KErS2(10-11)/WS2(0001) junction by ML-r²SCAN+rVV10 => shortest distance across 3.24 Å
Nd3Ni13B2 (space group P6/mmm) by ML-DFT (r2SCAN) => bulk over shear modulus 2.14
PtTeCl2 (space group P21/m) by ML-r²SCAN+rVV10 shifted to the HSE06 gap => refractive index at 589 nm (along c) 3.27
CuZn2GaSe4 (space group I-42m) by ML-HSEsol, of the electrons alone, at long wavelengths => birefringence 0.017
AgInCr4Se8 (space group F-43m), for T = 300 K by ML-DFT (r2SCAN) => isochoric heat capacity 1.74 MJ/(m³ K)
Cs2Cd3S4 (space group Ibam) by ML-r²SCAN+rVV10 => vibrational free energy (50 K) 24.1 meV/atom
Y6In2N (space group P-3m1) by ML-DFT (r2SCAN) => permittivity at 633 nm (ε2) 15.7
K2PdH6 (space group Fm-3m) by ML-r²SCAN shifted to the HSE06 gap => direct absorption at 589 nm 0.0 per μm